Formula  Space group  Case  Method  Remark  Result
trigonal SnSeS  No. 156  S_Sn, under the most favorable growth conditions for the defect  ML-r²SCAN+rVV10 with HSE06 band edges  further charges may be stable  energy of defect formation with the Fermi level at the gap centre 1.49 eV
hexagonal silicon carbide  No. 186  B_C, under the most favorable growth conditions for the defect  ML-r²SCAN with HSE06 band edges  further charges may be stable  energy of defect formation with the Fermi level at the gap centre 1.44 eV
minrecordite (CaZn(CO3)2)  -  Al_Zn, under the most favorable growth conditions for the defect  ML-r²SCAN with HSE06 band edges  further charges may be stable  energy of defect formation with the Fermi level at the gap centre 0.37 eV
tetragonal ordered Hf0.5Ti0.5O2  No. 115  V_O, under the most favorable growth conditions for the defect  ML-r²SCAN with HSE06 band edges  further charges may be stable  energy of defect formation with the Fermi level at the gap centre -1.57 eV
Sc4C3  I-43d  Ga on C's site, in the growth that favours it most  ML-r²SCAN with HSE06 band edges  further charges may be stable  energy of defect formation with the Fermi level at the gap centre 3.56 eV
monoclinic SnHgS3  No. 14  V_Hg, under the most favorable growth conditions for the defect  ML-r²SCAN+rVV10 with HSE06 band edges  further charges may be stable  energy of defect formation with the Fermi level at the gap centre 1.25 eV
monoclinic BaAsSe3  No. 14  Br_Se, under the most favorable growth conditions for the defect  ML-r²SCAN+rVV10 with HSE06 band edges  further charges may be stable  energy of defect formation with the Fermi level at the gap centre 1.23 eV
cubic gallium(III) arsenide  No. 216  Hg_Ga  an ML model of the study of a defect (r²SCAN, against HSE06's band edges)  further charges may be stable  defect formation energy for a midgap Fermi level, minimized over the allowed atomic chemical potentials 0.51 eV
triclinic CePrSi2SnS8  No. 2  Pr_Sn, under the most favorable growth conditions for the defect  ML-r²SCAN+rVV10 with HSE06 band edges  further charges may be stable  energy of defect formation with the Fermi level at the gap centre 0.70 eV
Ga2Te3  Cc  Si on Ga's site, in the growth that favours it most  ML-r²SCAN+rVV10 with HSE06 band edges  further charges may be stable  energy of defect formation with the Fermi level at the gap centre 0.90 eV
rhombohedral La2Lu10CoSnO20  No. 160  V_Lu, under the most favorable growth conditions for the defect  ML-r²SCAN with HSE06 band edges  further charges may be stable  energy of defect formation with the Fermi level at the gap centre 0.65 eV
CsLi2Sb  R-3m  Cs on Li's site, in the growth that favours it most  ML-r²SCAN with HSE06 band edges  further charges may be stable  energy of defect formation with the Fermi level at the gap centre 1.17 eV